Estimated by a model fitted to DFT

{"formula": "monoclinic ZrO2", "sg": "P21/c", "case": "La on Zr's site next to P on O's site", "xc": "ML-predicted HSE06 hybrid DFT", "remark": "shallow levels aren't counted", "(0/2-) charge transition level above the VBM [eV]": 2.91}
{"formula": "sapphire (aluminum oxide)", "case": "Fe-on-Al substitution paired with a C-on-O substitution", "xc": "ML-HSE06 hybrid DFT", "binding energy (energy cost of separating the pair) for n-type limit, EF = Ec [eV]": -0.87}
{"formula": "monoclinic HfO2", "sg": "P21/c", "case": "Be on Hf's site next to Se on O's site", "xc": "surrogate HSE06 hybrid DFT", "binding energy (energy cost of separating the pair) for Be_Hf^{2-} + Se_O^{0} ⇌ (Be_Hf–Se_O)^{2-} [eV]": 1.63}
{"formula": "cubic diamond (carbon)", "case": "H in an interstitial position paired with a substitutional Te impurity", "xc": "ML-predicted HSE06 hybrid DFT", "binding energy (energy cost of separating the pair) for Te_C^{0} + H_i^{0} ⇌ (Te_C–H_i)^{0} [eV]": 1.81}